About these data: all values are estimated by a machine-learned model of the named method and are neither calculated nor measured. Some random noise has been added.

Question: For Ca on the Ga sublattice in the first coordination shell of substitutional Te on the P site in zinc-blende GaP, what is the binding energy (separated minus paired, all defects neutral) in surrogate HSE06? Answer: 2.0 eV.
If surrogate HSE06 is used for bixbyite Sc2O3 in which an empty Sc lattice site has captured an interstitial Ag atom, the resulting pair binding strength (energy by which the neutral pair lies below its separate neutral constituents) is about 7.1 eV.
Surrogate HSE06 puts the binding energy (energy released when two neutral defects form a neutral pair) for the first-neighbour pair formed by Ti at an interstitial site and As on the O sublattice in orthorhombic Si2N2O at about 4.57 eV.
The table lists the surrogate HSE06 pairing energy (isolated neutral defects minus neutral pair, positive if bound) for a single vanadium interstitial and a vacant Sn site side by side in litharge-type SnO as about 2.3 eV.
The table lists the surrogate HSE06 defect-pair binding energy (all species neutral, positive for attraction) for Ti substituting for La and the Ni interstitial side by side in hexagonal La2O3 as 1.5 eV.
For the first-neighbour pair formed by an extra Li atom between lattice sites and an extra Nb atom between lattice sites in GeO2 (P3121) (remark: all defects neutral), the surrogate HSE06 defect-defect binding energy is 1.83 eV.
Property: pair binding energy (energy of the isolated neutral defects minus that of the neutral pair); system: the H_O substitutional defect and substitutional As on the O site side by side in SnO2 (P42/mnm); surrogate HSE06 value: 0.5 eV.
Going by surrogate HSE06, the complex binding energy (sum of the two neutral formation energies minus that of the neutral pair) for a single Mn interstitial and Na at an interstitial site on neighbouring sites in litharge-type SnO should be about 0.2 eV.
System: the 1NN complex of one Na atom adsorbed on the sheet with a single As atom replacing S in monolayer MoS2 (remark: all defects neutral); functional: surrogate HSE06; binding energy: 2.08 eV.
In the case of a complex of an added Ru atom on top of the layer and substitutional Na on the W site at nearest-neighbour separation in monolayer WSe2, the neutral-pair binding energy (positive when the pair is more stable than its separate neutral parts) from surrogate HSE06 is 2.8 eV.
The predicted binding energy (separated minus paired, all defects neutral) for a single Mo adatom and an extra N atom on the monolayer side by side in monolayer WS2, using surrogate HSE06, is 3.67 eV.
